MnSiO3 (C2/c) by ML-r2SCAN+U → formation enthalpy -2.71 eV/atom
Co0.31Al0.31Fe0.21P0.17 metallic glass by ML-r²SCAN (remark: a learned potential made the glass) → gravimetric density 5.94 g cm⁻³
Cr3Mo/a-SiO2 gate stack by ML-r²SCAN (remark: a learned potential made the glass; this method failed a lab check) → effective work function 3.99 eV
Ag2BeBr4 (I-42m) by ML-r2SCAN+rVV10 → electron band mass 0.33 m₀
amorphous BPrO3 on GaN by ML-r2SCAN with hybrid band edges (remark: a learned potential made the glass; this method failed a lab check; 4f levels left out) → conduction-edge offset (BPrO3 minus GaN) 2.53 eV
LaAlxSc1−xO3 (x = 0.25)–LaAlxLu1−xO3 (x = 0.25) heterointerface, pseudomorphic on SrZrO3(001) by an ML model of a dielectric-dependent hybrid + spin-orbit coupling (remark: this method failed a lab check) → conduction-band offset (LaAl0.25Lu0.75O3 minus LaAl0.25Sc0.75O3) 0.55 eV
a-Hf0.65Ta0.14Lu0.11Ti0.1O2.02 by ML-r2SCAN+rVV10 (remark: a learned potential made the glass) → Young's modulus (Y) 136 GPa
MgGa2N2 (P-62c), at 300 K by ML-r²SCAN → lattice contribution to thermal conductivity in the isotopically pure limit 21.7 W/(m K)
silicon(001)/purple plague interface by ML-r²SCAN → interfacial energy 1.09 J/m2
MnS2 (R-3m) by ML-r2SCAN+rVV10 → electron band mass 0.89 m₀
fcc gold(100) contact to tetragonal lead chlorofluoride (001) by ML-r2SCAN+rVV10 with HSE06 band edges (remark: this method failed a lab check) → n-type SBH 0.98 eV
amorphous silicon yttrium strontium oxynitride (Si0.66Y0.22Sr0.12O0.96N0.54) by ML-r²SCAN (remark: a learned potential made the glass) → estimated band gap Eg including band-tail states 3.51 eV